Approximate values: calculated results with some random noise added.

With exchange and correlation described by approximate DFT-HSE06, the complex binding energy for neutral defects (positive if bound) for the complex formed by oxygen on the nitrogen site and sulfur on the nitrogen site in c-BN is about 1.8 eV.
Q: What is the approximate DFT-HSE06 complex binding energy for neutral defects (positive if bound) for the complex formed by silver on the zinc site and a missing zinc atom in zinc blende SZn (remark: the host may rearrange around Ag_Zn–v_Zn(0); Ag_Zn–v_Zn can rearrange into a lower defect)? A: 0.5 eV.
This section concerns F on O's site next to a vacancy of O in HfZrO4 (Pc, an ordered alloy), whose complex binding energy for neutral defects (positive if bound) in approximate DFT-HSE06 is 0.04 eV.
Note on the complex formed by magnesium on the gallium site and silicon on the gallium site in zinc blende AsGa: complex binding energy for neutral defects (positive if bound) with approximate DFT-HSE06 is about 1.87 eV.
With the approximate DFT-HSE06 functional, the complex binding energy for neutral defects (positive if bound) for the complex formed by arsenic on the nitrogen site and a nitrogen self-interstitial in hexagonal GaN works out to about -0.7 eV.
[approximate DFT-HSE06] The complex binding energy for neutral defects (positive if bound) for the complex formed by nitrogen on the oxygen site and niobium on the hafnium site in monoclinic HfO2 (P21/c) is 3.07 eV.
In the case of the complex formed by nitrogen on the oxygen site and a missing copper atom in cuprite Cu2O (remark: the host may rearrange around v_Cu(0)), the complex binding energy for neutral defects (positive if bound) from approximate DFT-HSE06 is about -0.2 eV.
Evaluating the complex binding energy for neutral defects (positive if bound) for the complex formed by aluminum on a lattice site and gallium on a lattice site in diamond-cubic Ge (remark: Al_Ge–Ga_Ge(0) may not be converged) with approximate DFT-HSE06 gives about -0.36 eV.
At the approximate DFT-HSE06 level, the complex binding energy for neutral defects (positive if bound) for the complex formed by phosphorus on the silicon site and a missing oxygen atom in zircon-type O4SiZr is 1.3 eV.
Evaluating the complex binding energy for neutral defects (positive if bound) for the complex formed by carbon on the silicon site and carbon on the silicon site in beta-N4Si3 with approximate DFT-HSE06 gives 0.61 eV.
Note that the approximate DFT-HSE06 complex binding energy for neutral defects (positive if bound) for the complex formed by aluminum on the silicon site and boron on the silicon site in zircon-type HfO4Si (remark: Al_Si–B_Si can rearrange into a lower defect) is about 0.74 eV.
This section concerns the complex formed by copper on the zinc site and sodium on the zinc site in wurtzite OZn (P63mc) (remark: a level of Na_Zn may be missing), whose complex binding energy for neutral defects (positive if bound) in approximate DFT-HSE06 is about 1.28 eV.
Based on approximate DFT-HSE06, the complex binding energy for neutral defects (positive if bound) for B on Si's site next to interstitial H in α-quartz SiO2 (P3221) is estimated at about 6.0 eV.
We report the approximate DFT-HSE06 complex binding energy for neutral defects (positive if bound) for the complex formed by nitrogen on the oxygen site and nitrogen on the oxygen site in hexagonal La2O3 (P-3m1) (remark: a level of N_O–N_O may be missing) as about 0.99 eV.
